# Approximate values from a learned model for known or invented materials

We ran ML-r²SCAN+rVV10 on tetragonal In3BiSe4S2 (space group P4/mmm, No. 123) and found that its estimated bandgap energy is 0.54 eV.